Estimated by a model fitted to DFT

{"formula": "Cmcm TaB(001) on P63/mmc LaSeF(10-10)", "xc": "ML-estimated r2SCAN+rVV10", "remark": "this method failed a lab check: work of separation", "ideal work of separation (W_sep) [J m⁻²]": 1.32}
{"formula": "Nb₃Al₂C (110)/Nb₃Se₄ (10-10)", "xc": "ML-estimated r2SCAN+rVV10", "ideal work of separation (W_sep) [J m⁻²]": 2.16}
{"formula": "RbTmO₂ (0001)/Rb₂PtCl₆ (111)", "xc": "ML-estimated r2SCAN+rVV10", "ideal work of separation (W_sep) [J m⁻²]": 0.48}
{"formula": "Ru₇B₃ (0001)/RbLaS₂ (0001)", "xc": "ML-estimated r2SCAN+rVV10", "remark": "this method failed a lab check: work of separation", "ideal work of separation (W_sep) [J m⁻²]": 0.44}
{"formula": "ScPtSb (100)/TiPtSn (100)", "xc": "ML-estimated r2SCAN+rVV10", "ideal work of separation (W_sep) [J m⁻²]": 3.03}
{"formula": "Im-3m Nb(100) on P21/c MoO2(10-1)", "xc": "ML-estimated r2SCAN+rVV10", "ideal work of separation (W_sep) [J m⁻²]": 3.21}
{"formula": "Fm-3m Pt(100) on Pnma Sr2Ge(010)", "xc": "ML-estimated r2SCAN+rVV10", "remark": "this method failed a lab check: work of separation", "ideal work of separation (W_sep) [J m⁻²]": 3.55}
{"formula": "MgB₂ (10-11)/rhombohedral Ga₂O₃ (0001)", "xc": "ML-estimated r2SCAN+rVV10", "remark": "this method failed a lab check: work of separation", "ideal work of separation (W_sep) [J m⁻²]": 1.91}
{"formula": "CuTe (001)/TbMg (100)", "xc": "ML-estimated r2SCAN+rVV10", "ideal work of separation (W_sep) [J m⁻²]": 2.2}
{"formula": "P63/mmc Ru(0001) on Im-3m K(110)", "xc": "ML-estimated r2SCAN+rVV10", "ideal work of separation (W_sep) [J m⁻²]": 1.21}
{"formula": "Pnma PdSi(101) on Cmcm NbB(001)", "xc": "ML-estimated r2SCAN+rVV10", "ideal work of separation (W_sep) [J m⁻²]": 3.91}
{"formula": "YCu₅ (0001)/LiPb (11-20)", "xc": "ML-estimated r2SCAN+rVV10", "ideal work of separation (W_sep) [J m⁻²]": 1.83}
{"formula": "P4/mbm Nb3B2(111) on Fm-3m Au(110)", "xc": "ML-estimated r2SCAN+rVV10", "ideal work of separation (W_sep) [J m⁻²]": 3.57}
{"formula": "P63/mmc Ta2GaC(0001) on P63/mmc ZrNi3(0001)", "xc": "ML-estimated r2SCAN+rVV10", "ideal work of separation (W_sep) [J m⁻²]": 4.92}
{"formula": "RbTbSe₂ (0001)/SrMg₂N₂ (0001)", "xc": "ML-estimated r2SCAN+rVV10", "ideal work of separation (W_sep) [J m⁻²]": 0.25}
{"formula": "P6/mmm FeSn(20-21) on P63mc ZnO(10-10)", "xc": "ML-estimated r2SCAN+rVV10", "remark": "this method failed a lab check: work of separation", "ideal work of separation (W_sep) [J m⁻²]": 1.1}
{"formula": "Cu₂O (110)/K₂UO₄ (001)", "xc": "ML-estimated r2SCAN+rVV10", "ideal work of separation (W_sep) [J m⁻²]": 1.01}
{"formula": "TmNiSb (100)/tetragonal GeO₂ (100)", "xc": "ML-estimated r2SCAN+rVV10", "ideal work of separation (W_sep) [J m⁻²]": 1.57}
{"formula": "CuInSe₂ (101)/TiS₂ (0001)", "xc": "ML-estimated r2SCAN+rVV10", "ideal work of separation (W_sep) [J m⁻²]": 0.34}
{"formula": "Ru (0001)/TaSi₂ (11−21)", "xc": "ML-estimated r2SCAN+rVV10", "remark": "this method has passed no lab check, and failed one on pairs that react", "separation work [J m⁻²]": 5.17}
{"formula": "rock-salt NbN (100)/ZrGe₂ (001)", "xc": "ML-estimated r2SCAN+rVV10", "ideal work of separation (W_sep) [J m⁻²]": 1.91}
{"formula": "C2/m Sr2Ru3O10(10-1) on Pnma Pd3B(001)", "xc": "ML-estimated r2SCAN+rVV10", "ideal work of separation (W_sep) [J m⁻²]": 2.33}
{"formula": "hexagonal Co (10-10)/BaPd (010)", "xc": "ML-estimated r2SCAN+rVV10", "ideal work of separation (W_sep) [J m⁻²]": 1.66}
{"formula": "SiGe (110)/BaZnF₄ (110)", "xc": "ML-estimated r2SCAN+rVV10", "ideal work of separation (W_sep) [J m⁻²]": 1.36}